Approximate values: calculated results with some random noise added.

Modelling the complex formed by substitutional C on the O site and substitutional Ta on the Hf site in HfO2 (#29) with approximate HSE, one finds that the metastable E_CBM - E(+2/+1) is about 3.72 eV.
For Pt migration by the interstitial mechanism in SrTiO3 (I4/mcm, tetragonal, charge +2), approximate HSE gives the Em (3D) as about 3.16 eV.
Our approximate r²SCAN estimate of the lowest site segregation energy ΔE_seg for the Na impurity in Mo at T = 550 K is -1.31 eV.
For silicon (110) contacted by cobalt monosilicide, with Sn segregated at the interface (remark: this method failed its lab check), the electron barrier height at the approximate r2SCAN with HSE06 band edges level of theory is about 1.0 eV.
The approximate r2SCAN+rVV10 with HSE06 band edges number for the hole barrier height of a tantalum hemicarbide (0001) [P-3m1] contact to SrP (10-10) [P-62m] (remark: this method failed a lab check: a barrier's change between two metals on one substrate) is 1.2 eV.
Next is Si on Al's site next to Ti on Al's site in alpha-Al2O3 (R-3c), where approximate HSE puts the association energy (positive if bound) for (Si_Al–Ti_Al)[−1] formed from Si_Al[0] + Ti_Al[−1] at 1.1 eV.
If approximate r²SCAN is used for P in hcp Co at 800 K, the resulting GB segregation free energy is -0.49 eV.
The approximate r²SCAN result for the band offset shift (In0.5Al0.5As − In0.5Ga0.5As) of Bi in place of As at the interface of In0.5Al0.5As on In0.5Ga0.5As(001) (1.44×10¹⁴ per cm²) is about 0.00 eV.
